Estimates for ideal, clean interfaces

Fm-3m RbF(100) on P4/nmm LaCuOS(102) by ML-r²SCAN+rVV10 -> work of separation 0.59 J/m^2
cubic BaNbO3(100)/orthorhombic In4Se3(010) stack by ML-r²SCAN+rVV10 (remark: this method failed a lab check: work of separation) -> work of separation 0.63 J/m^2
P4/nmm AcOCl(001) on I-4 ZnIn2Se4(100) by ML-r²SCAN+rVV10 -> work of separation 0.38 J/m^2
rhombohedral Sb(01-15)/trigonal Te(10-10) stack by ML-r²SCAN+rVV10 (remark: this method failed a lab check: work of separation) -> work of separation 0.26 J/m^2
Pm-3m TiRu(110) on I4/mcm CoSn2(100) by ML-r²SCAN+rVV10 -> work of separation 2.61 J/m^2
cubic NiAl(110)/cubic YZn(110) stack by ML-r²SCAN+rVV10 -> work of separation 2.77 J/m^2
cubic SnF3(111)/cuprite Cu2O(111) stack by ML-r²SCAN+rVV10 -> work of separation 0.65 J/m^2
Cmc21 Bi2GeO5(110) on Pnma Cs2S(001) by ML-r²SCAN+rVV10 -> work of separation 1 J/m^2